Machine-learning estimates, not calculations

Crystal & Method & Remark & Work of separation [J/m^2] \\
\hline
tetragonal AlInP2(100) [zincblende (110)]/orthorhombic antiperovskite Sr3SiO(100) stack & ML-estimated r2SCAN+rVV10 & - & 1 \\
hexagonal NbAu2(10-11)/tetragonal Sn(110) stack & ML-estimated r2SCAN+rVV10 & - & 2.2 \\
rhombohedral CuGaO2(01-12)/rhombohedral Sb2TeSe2(0001) stack & ML-estimated r2SCAN+rVV10 & - & 0.4 \\
hexagonal Ta2GaC(0001)/tetragonal Hf2Ge(211) stack & ML-estimated r2SCAN+rVV10 & - & 4.5 \\
hcp Lu(0001)/cubic RbH(100) stack & ML-estimated r2SCAN+rVV10 & this method failed a lab check: work of separation & 1 \\
Cmcm ZrSi2(010) on F-43m ZnS(110) & ML-estimated r2SCAN+rVV10 & this method failed a lab check: work of separation & 1.7 \\
orthorhombic CaNb2O4(100)/rock-salt NiO(100) stack & ML-estimated r2SCAN+rVV10 & - & 1.2 \\
hexagonal Pt2B(0001)/cubic KCl(100) stack & ML-estimated r2SCAN+rVV10 & this method failed a lab check: work of separation & 0.5 \\
cubic YIr2(110)/cubic BaZrO3(110) stack & ML-estimated r2SCAN+rVV10 & this method failed a lab check: work of separation & 1.8 \\
Pm-3m HoHg(100) on I-43d Y2C3(100) & ML-estimated r2SCAN+rVV10 & - & 2.8 \\
L12 ThRh3(100)/cubic LuMg(100) stack & ML-estimated r2SCAN+rVV10 & - & 4.9 \\
Bi(0001) on a TiSi-terminated Ti5Si3(0001) substrate & ML-estimated r2SCAN+rVV10 & this method has passed no lab check, and failed one on pairs that react & 1.2 \\
I41/amd Sn(110) on C2/m Nb2Se(100) & ML-estimated r2SCAN+rVV10 & - & 1.5 \\
Tl(0001) on a LaGaO3(010) substrate & ML-estimated r2SCAN+rVV10 & this method failed a lab check: a work of adhesion's change between two substrates & 1.3 \\
P6/mmm BaAg5(0001) on Im-3m W(110) & ML-estimated r2SCAN+rVV10 & - & 2.9 \\
Fd-3m Si(100) on R-3m NaRhO2(10-14) & ML-estimated r2SCAN+rVV10 & - & 2.3 \\